Estimates only: a machine-learned model predicted what each named method would give, and no value below is a calculation or measurement. Some random noise has been added.

Turning to the Au-on-Ga substitution with the Zr-on-Ga substitution as its nearest neighbour in GaAs, the estimated HSE06 complex binding energy (sum of the two neutral formation energies minus that of the neutral pair) amounts to about 1.74 eV.
Density functional theory with estimated r2SCAN puts the relaxed work of separation (cost per unit area of detaching the film, with the impurity on the more favourable face) for a layer of K(110) on a substrate of LaB6(111) (calcium hexaboride structure) with B at a dose of 1.3e15 cm^-2 sandwiched between them (remark: not checked against measurements) at 1.6 J/m2.
Question: For the PtGe2/Si(110) heterointerface hosting Se on a host lattice site (remark: an idealized interface), what is the best-site segregation energy in estimated r2SCAN? Answer: -2.3 eV.
If estimated r2SCAN is used for the Zn_i defect at the plane of contact between HfRh and Si(001) (remark: an idealized interface), the resulting interface segregation energy (referenced to the dopant inside the semiconductor, negative if the best interface site attracts it) is about -1.9 eV.
Using estimated HSE06, we find that the pair binding energy for the 1NN complex of In at a site normally held by Hf with the Mg_Hf substitutional defect in monoclinic HfO2 (remark: all defects neutral) is about 0.1 eV.
In estimated r2SCAN+rVV10, the relaxed work of separation associated with the Ag(111)/Si2N2O(010) (sinoite structure) stack with 1.3e15 atoms/cm² of O between the layers (remark: this method failed its lab check) is about 2.1 J/m2.
With the estimated HSE06 functional, the interstitial-to-cluster binding energy for a single Hf interstitial added to the vacancy-centred Te4V cluster in silicon (remark: all defects neutral) works out to 0.47 eV.
For a layer of Al(111) on a substrate of N-ended Ti3AlN(001) (antiperovskite structure) with N at a coverage of 0.96 ML sandwiched between them (remark: this method has passed no lab check, and failed one on pairs that react), the estimated r2SCAN+rVV10 separation energy per unit area (after relaxation, impurity kept on the side that minimizes the energy) is about 2.06 J/m².
As for the nearest-neighbour configuration of Re at a site normally held by Si and F at a site normally held by Si in silicon, the neutral-pair binding energy (positive when the pair is more stable than its separate neutral parts) with estimated HSE06 comes out at 2.5 eV.
Note on Al on a host lattice site at the interface of ZrSi2 on Ge(001) (remark: an idealized interface): interfacial segregation energy with estimated r2SCAN is about -1.01 eV.
Estimated HSE06 | a pair of adjacent defects in SiGe, ordered as zinc blende (the real alloy is random) comprising one O atom in an interstitial position and substitutional O on the Ge site | neutral complex binding energy | about 2.5 eV
With exchange and correlation described by estimated r2SCAN+rVV10, the relaxed work of separation for a film of Pt(111) on corundum-type Al2O3(11-20) with S at an areal density of 14.1 nm^-2 at the interface (remark: this method failed a lab check: a work of adhesion's change between two substrates) is 0.73 J/m2.
